## PbPdSb2O6 [Cmmm]
ML-r2SCAN results
largest phonon band gap: 14 cm-1

## In0.25Al0.125Ga0.625As/Al0.8125In0.1875P heterojunction (substrate: Si0.59375Ge0.40625(001))
ML-HSE06+SOC results
estimated band gap of the first layer: 1.12 eV

## Ca2Al3Mg3 [Pmmm]
ML-r2SCAN+rVV10 results
ħω_p (intraband, unscreened): 5.27 eV

## Mg2N [I41/amd]
ML-r2SCAN results
Im ε_inter at ħω = 0.5 eV: 7.1

## ScGaSi3Pt3 [Pnn2]
ML-r2SCAN results
plasmonic quality factor −ε1/ε2 at 633 nm: 0.02

## Y8C3As4 [R-3m]
ML-r2SCAN results
calculated density: 5.22 g cm⁻³

## Ni2ZnLa2 [C2/c]
ML-r2SCAN results
interconnect figure of merit ρλ: 21.6 ×10⁻¹⁶ Ω m²

## KRuF2Cl8 [P-1]
ML-r2SCAN+rVV10 shifted to the HSE06 gap results
RI (long-wavelength limit): 2.23